Calculated results with some random noise added

## bixbyite Sc2O3, vacancy on the Sc site next to a H atom at an interstitial site
approximate HSE06 results
binding energy of the complex formed via v_Sc(-3) + H_i(+1) → v_Sc–H_i(-2): 2.21 eV

## β-Ga2O3, Si on Ga's site next to Zn on Ga's site
approximate HSE06 results
binding energy for Si_Ga(+1) + Zn_Ga(0) → Si_Ga–Zn_Ga(+1): 0.49 eV

## monoclinic ZrO2 (space group P21/c), Ga_Zr substitutional defect as a nearest neighbour of Ta on the Zr sublattice
approximate HSE06 results
binding energy (attraction positive) for Ga_Zr(-1) + Ta_Zr(0) → Ga_Zr–Ta_Zr(-1): 0.26 eV

## germanium, As on the Ge sublattice in the first coordination shell of the Bi_Ge substitutional defect
approximate HSE06 results
energy gain upon As_Ge(+1) + Bi_Ge(+1) + 2 e⁻ → As_Ge–Bi_Ge(0): 0.94 eV

## InGaZnO4 (space group P2/m), one Zn atom in place of a host Ga atom in the first coordination shell of an empty O lattice site, an ordered alloy
approximate HSE06 results
binding energy with pair and constituents neutral: 2.48 eV

## monoclinic HfO2 (space group P21/c), Si on Hf's site next to interstitial Li
approximate HSE06 results
remark: some electrons of Si_Hf(-2) may be the host's own
association energy for Si_Hf(-2) + Li_i(+1) → Si_Hf–Li_i(-1): 1.49 eV

## zinc-blende GaAs (space group F-43m), N_As-S_As complex
approximate HSE06 results
binding energy for all-neutral constituents: -0.22 eV

## HfZrO4 (space group Pc), nearest-neighbour configuration of Ga occupying one Hf site and a vacant O site, an ordered alloy
approximate HSE06 results
fixed-charge binding energy for Ga_Hf(-1) + v_O(-2) → Ga_Hf–v_O(-3): 1.75 eV